Machine-learning estimates, not calculations

Within estimated HSE06, a nearest-neighbor pair of I on the C site and B substituting for Si in 4H-SiC is found to have a complex binding energy for total charge 0 of 2.17 eV. Within ML-HSE06, a vacancy of O next to interstitial K in ferroelectric orthorhombic HfO2 is found to have a reaction energy gain for v_O(-2) + K_i(-1) → v_O–K_i(-3) of 1.24 eV.